Properties predicted by machine learning for materials that may not exist (not first-principles results):

[ML-r²SCAN] half-Heusler YNiSb: hole polaron binding = 3.2 meV
[ML-r²SCAN] Ca8Be3SnGe3S16 in I4/mmm, no. 139: hole polaron binding = 65 meV
[ML-r²SCAN] HfSnO4 in P2, no. 3: hole polaron binding = 319 meV
[ML-r²SCAN+U] Rb2MgV2O7 in P-421m: hole polaron binding = 356 meV
[ML-r²SCAN] PbBeSiO4 in Cm, no. 8: hole polaron binding = 270 meV
[ML-r²SCAN+rVV10 and r²SCAN] MgCd3Se4 in P-43m, no. 215: hole polaron binding = 35 meV
[ML-r²SCAN+rVV10 and r²SCAN] HfBr2 (hafnium dibromide) in R3m, no. 160: hole polaron binding = 2.69 meV
[ML-r²SCAN] La4O4Se3 in Amm2, no. 38: hole polaron binding = 85 meV
[ML-r²SCAN] SbF3 in R-3c: hole polaron binding = 277 meV
[ML-r²SCAN+rVV10 and r²SCAN] CsRbAsP2 in Pmn21, no. 31: hole polaron binding = 31 meV
[ML-r²SCAN] Li3GdAs2 in P-3m1, no. 164: hole polaron binding = 18.8 meV
[ML-r²SCAN] Cd7Ga4P12N2 in C2/m, no. 12: hole polaron binding = 16.3 meV
[ML-r²SCAN] CdAu2GeS4 in Pna21, no. 33: hole polaron binding = 25.4 meV
[ML-r²SCAN+rVV10 and r²SCAN] AlGa4Au3Se4S8 in P212121, no. 19: hole polaron binding = 34 meV
[ML-r²SCAN+rVV10 and r²SCAN] Bi6Sb2Te9S3 in P21212, no. 18: hole polaron binding = 11.2 meV
[ML-r²SCAN+rVV10 and r²SCAN] SiSb in Cm, no. 8: hole polaron binding = 1.62 meV